- Bi2 Mg3 P10 Zn7 in P42/nmc, no. 137: ML-r²SCAN B0 67 GPa
- La2 Ni1 P2 Pd1 in Pmc21, no. 26: ML-r²SCANh heat of formation -1.33 eV atom⁻¹
- Ta2Si(101)/HgO2H2(001) [P21/c]: ML-r²SCAN+rVV10 with HSE06 band edges (remark: this method failed a lab check) n-type SBH 0.47 eV
- F3 Se9 Ta3 Te1 Tl2 in P-1, no. 2: ML-HSE06 estimated electronic band gap 1.57 eV
- Li1 Mg1 O4 Pt1 in Imma, no. 74: ML-r²SCAN heat of formation -1.60 eV atom⁻¹
- Hf1 Li2 N2 in P-3m1, no. 164: ML-r²SCAN (remark: without LO-TO splitting) highest optical phonon frequency at Γ 659 cm⁻¹
- Bi2MgSe4 in R-3m, Li on Mg's site: ML-HSE06 (remark: further charges may be stable) (-1/0) charge transition level above the VBM 0.00 eV
- Ca2CoRuO6 in P-1: ML-r²SCAN and HSE06 high-frequency dielectric constant 6.73
- Nd2SiPtO6 in Cm, interstitial H: ML-DD-RSH-CAM (remark: further charges may be stable; 4f levels left out) (-1/0) charge transition level above the VBM 3.40 eV
- a-Co66Y19B15 (at.%): ML-r²SCAN (remark: a learned potential made the glass; the modulus is about 15% above a fully relaxed glass's) E-modulus 107 GPa
- IrGa/Si(110) interface: ML-r²SCAN interface energy -0.19 J/m²
- Au1 Pd1 Ti2 (10-11) surface in R-3m, no. 166: ML-r²SCAN E_vac − EF 3.90 eV
- Ag in P63/mmc, no. 194, dilute Ca impurity: ML-r²SCAN solution enthalpy referenced to the pure solute element -0.42 eV
- Ba2 Ir1 Ni10 in P3m1, no. 156: ML-r²SCAN heat of formation 0.04 eV atom⁻¹
- KTa0.5Nb0.5O3/KNbO3 on Sr0.5Ca0.5SnO3(001): an ML model of a dielectric-dependent hybrid + spin-orbit coupling (remark: this method failed a lab check) VBM of KTa0.5Nb0.5O3 relative to KNbO3 -0.09 eV
- amorphous Ge38Si5Se57: an ML model of a learned potential mass density 4.37 g/cm³
- P1 Sb1 Sn1 Zn1 in I212121, no. 24: ML-HSEsol (remark: without LO-TO splitting) highest optical phonon frequency at Γ 324 cm⁻¹
- Mg1 S1 (10-10) surface in P63mc, no. 186, from the bulk band edges: ML-r²SCAN+rVV10 IP 6.86 eV
- Na2 Sb1 Tl1 in Fm-3m, no. 225: ML-r²SCAN+rVV10 estimated electronic band gap 0.48 eV
- Li2SeO4 in Fddd: ML-r²SCAN+U heat of formation -1.58 eV atom⁻¹
- Ca2Hg2As2Se in R-3m: ML-r²SCAN G 26.0 GPa
- film of AgGaSe2(110) on CaZrO3(100): ML-r²SCAN+rVV10 (remark: this method failed a lab check) W_sep 1.05 J/m²
- interface between Pb(001) and C(110) (diamond type): ML-r²SCAN+rVV10 with HSE06 band edges n-type SBH 4.09 eV
- film of BaO2(001) on Ta2AlC(0001): ML-r²SCAN+rVV10 (remark: this method failed a lab check) W_sep 5.44 J/m²